Machine-learning estimates for materials that may not exist:

Formula; Space group; System; Functional; Remark; Result
Sr2HfS4; Pnma, orthorhombic; Cu incorporated on the Hf sublattice, at the allowed chemical potentials that minimize its formation energy; ML-r2SCAN+rVV10 with HSE06 band edges; further charges may be stable; formation energy with Fermi level in mid gap 1.86 eV
InAlN2; Pmc21; Co on In's site; an ML model of the study of a defect (r2SCAN, against HSE06's band edges); further charges may be stable; defect's formation energy in mid-gap, under the growth that favours it 1.72 eV
Ba3As14; P21/c; C on As's site, in the growth that favours it most; ML-r2SCAN+rVV10 with HSE06 band edges; further charges may be stable; formation energy with Fermi level in mid gap 2.60 eV
Ga2TeS2; Cc, monoclinic; Si incorporated on the Ga sublattice, at the allowed chemical potentials that minimize its formation energy; ML-r2SCAN+rVV10 with HSE06 band edges; further charges may be stable; formation energy with Fermi level in mid gap 0.80 eV
Cu2BeSiTe4; Pc; interstitial Ge; an ML model of the study of a defect (r2SCAN+rVV10, against HSE06's band edges); further charges may be stable; defect's formation energy in mid-gap, under the growth that favours it 2.45 eV
Nb6O13(SeO3)2; P6_3/m, hexagonal; Sb incorporated on the Se sublattice, at the allowed chemical potentials that minimize its formation energy; ML-r2SCAN+rVV10 with HSE06 band edges; further charges may be stable; formation energy with Fermi level in mid gap 1.03 eV
HgInSbS; R3m, rhombohedral; Na in an interstitial position; an ML model of the study of a defect (r2SCAN+rVV10, against HSE06's band edges); further charges may be stable; defect's formation energy in mid-gap, under the growth that favours it 0.58 eV
LaY3O6; C2; interstitial O, in the growth that favours it most; ML-r2SCAN with HSE06 band edges; further charges may be stable; formation energy with Fermi level in mid gap 0.16 eV
Ga3AlN4; I-42m, tetragonal; Ga-on-Al antisite, at the allowed chemical potentials that minimize its formation energy; ML-r2SCAN with HSE06 band edges; further charges may be stable; formation energy with Fermi level in mid gap 0.01 eV
SrY2Si3O10; P-1; Cl on O's site, in the growth that favours it most; ML-r2SCAN with HSE06 band edges; further charges may be stable; formation energy with Fermi level in mid gap 1.41 eV
CuMnO2; C2/m; interstitial O, in the growth that favours it most; ML-r2SCAN with HSE06 band edges; further charges may be stable; formation energy with Fermi level in mid gap 1.28 eV
RbSnPS4; P2_1/m, monoclinic; W incorporated on the Sn sublattice, at the allowed chemical potentials that minimize its formation energy; ML-r2SCAN with HSE06 band edges; further charges may be stable; formation energy with Fermi level in mid gap 2.54 eV
C10H4Cl4N2O2; C2/c, monoclinic; C self-interstitial, at the allowed chemical potentials that minimize its formation energy; ML-r2SCAN with HSE06 band edges; further charges may be stable; formation energy with Fermi level in mid gap 3.40 eV
Ag2CdSiTeS3; Cm; Bi on Te's site; an ML model of the study of a defect (r2SCAN, against HSE06's band edges); further charges may be stable; defect's formation energy in mid-gap, under the growth that favours it 1.36 eV
cubic AlN; F-43m, cubic; C incorporated on the Al sublattice; an ML model of the study of a defect (r2SCAN, against HSE06's band edges); further charges may be stable; defect's formation energy in mid-gap, under the growth that favours it 4.38 eV
BiSb7Te12; C2/m, monoclinic; As incorporated on the Sb sublattice; an ML model of the study of a defect (r2SCAN+rVV10, against HSE06's band edges); further charges may be stable; defect's formation energy in mid-gap, under the growth that favours it 0.08 eV